Neural-network predictions for real and hypothetical materials.

thallium nickel plutonium sulfide (TlNiPuS3) in Cmcm, Vac_{S}^× defect, sulfur chemical potential at its upper limit / ML-r2SCAN+D4 / formation energy: 2.62 eV
palladium rhodium selenide (Pd2RhSe4) in R-3m / ML-r2SCAN+rVV10 / bulk modulus: 86 GPa
orthorhombic Ca2SnO4(111) deposited on cubic PbSe(100) / ML-r2SCAN+rVV10 with HSE06 band edges / valence offset (film less substrate): -2.83 eV
olivine-type lithium lutetium silicate / ML-HSE06 / estimated band gap: 6.63 eV